Predictions of a model fitted to DFT for possibly hypothetical materials (not first-principles results)

formula & space group & case & functional & remark & result \\
\hline
Be2Fe/4H-SiC (0001) Schottky contact & - & - & ML-r²SCAN with HSE06 band edges & this method failed a lab check & Schottky barrier Φ_n 1.19 eV \\
HgMg2S3 & #9 & - & ML-r2SCAN & - & ΔH_f -1.15 eV atom⁻¹ \\
RbGa3Te4 & P2/m & - & ML-DD-r²SCANH with spin-orbit coupling & - & predicted band gap 1.71 eV \\
CrInO3 & #14 & - & ML-r²SCAN+U & - & ΔH_f -2.11 eV atom⁻¹ \\
amorphous 25.8Ta2O5–31.4TiO2–21.4SrO–21.4SiO2 (mol%) & - & - & an ML model of a learned potential & - & ρ 5.30 g cm⁻³ \\
Ba4Br2F10MnNiO2 & #1 & - & ML-r²SCAN+rVV10 & without LO-TO splitting & maximum zone-center phonon frequency (no LO-TO splitting) 968 cm^-1 \\
crystalline Zr3Au on amorphous ZrO2 & - & - & ML-r2SCAN & a learned potential made the glass; this method failed a lab check & effective work function of the metal on the dielectric 3.65 eV \\
IrSn2 on Si(001), with segregated Cl & - & - & ML-r²SCAN with HSE06 band edges & this method failed a lab check & Schottky barrier Φ_n 0.65 eV \\
Co(0001) on SrHfO3(001) (orthorhombic perovskite structure) & - & - & ML-r²SCAN+rVV10 & this method failed a lab check & reversible work per unit area to separate the interface into two free surfaces 1.51 J/m² \\
amorphous Si64Al20Sr16 oxynitride with 40% N & - & - & ML-r²SCAN+rVV10 & a learned potential made the glass & formation energy -2.29 eV atom⁻¹ \\
interface of Ga0.5Al0.5Sb with In0.5Al0.5As0.5625Sb0.4375, (001) orientation, at the in-plane lattice constant of GaSb & - & - & ML-HSE06 + SOC & this method failed a lab check & CBM of In0.5Al0.5As0.5625Sb0.4375 relative to Al0.5Ga0.5Sb -0.50 eV \\
GaNi2Ta & #194 & - & ML-r2SCAN & - & free-carrier plasma frequency 2.91 eV \\
SrRh2Cu & R3m & - & ML-r2SCAN & without LO-TO splitting & maximum zone-center phonon frequency (no LO-TO splitting) 262 cm^-1 \\
Ta2CSb2 & C2 & - & ML-r²SCAN+rVV10 & - & modulus of rigidity (G) 37.7 GPa \\
BrCsF2Ge & #11 & - & ML-r²SCAN+rVV10 & - & average electron effective mass 0.91 m0 \\
AlBaCuF7 & #15 & - & ML-HSE06 & - & predicted band gap 5.13 eV \\
NaScP2O6 & Fdd2 & (110) surface & ML-r2SCAN & - & ionization potential (IP) 6.50 eV \\
Ni2SiTa & #63 & - & ML-r2SCAN & - & modulus of rigidity (G) 108 GPa \\
interface of AlSb with AlAs, (001) orientation, at the in-plane lattice constant of GaAs & - & - & ML-HSE06 + SOC & this method failed a lab check & CBM of AlAs relative to AlSb 0.16 eV \\
Ge3In3Se11 & #1 & - & ML-r²SCAN+rVV10 & - & average electron effective mass 2.47 m0 \\
LaCuO2 (01-12)/Ge (110) junction & - & - & ML-r²SCAN+rVV10 with HSE06 band edges & - & VBM of LaCuO2 relative to Ge -2.18 eV \\
olivine iron thiosilicate & - & Fe self-interstitial (Fe_i) & ML-HSE06 & further charges may be stable & trap level E_t − E_v (1+/0) 1.55 eV \\
C16H14N4O2S & C2/m & - & ML-r²SCAN+rVV10 & - & modulus of rigidity (G) 5.4 GPa \\
Sc5Si3/Si (111) Schottky contact, with interfacial H & - & - & ML-r2SCAN & - & interfacial energy 0.53 J/m² \\
AlTe2Zr & #164 & - & ML-r2SCAN & - & ΔH_f -0.64 eV atom⁻¹ \\
GeNaO2 & #194 & - & ML-r²SCAN+rVV10, quasi-harmonic to first order & - & direction-averaged linear expansion coefficient α_L(300 K) computed with the r2SCAN functional 18.4 10⁻⁶/K \\
Ni3Ge/O-terminated diamond (111) Schottky contact & - & - & ML-r²SCAN with HSE06 band edges & this method failed a lab check & Schottky barrier Φ_n 3.92 eV \\
AgFNiO9Ta & #215 & - & ML-HSE06 & - & predicted band gap 0.27 eV \\
SrLaCu2Si2 & P-3m1 & - & ML-r2SCAN & - & modulus of rigidity (G) 40.4 GPa \\
Cl6RbTiTl2 & #2 & - & ML-r²SCAN+U+rVV10 & - & ΔH_f -1.68 eV atom⁻¹ \\
interface of Ga0.1875Al0.8125As with Al0.125In0.875P, (110) orientation, at the in-plane lattice constant of In0.875Al0.125P & - & - & ML-HSE06 + SOC & this method failed a lab check & CBM of In0.875Al0.125P relative to Al0.8125Ga0.1875As -0.32 eV \\
Cs4CuGaPo4 & C2/m & - & ML-r²SCAN+rVV10 & - & average electron effective mass 0.39 m0 \\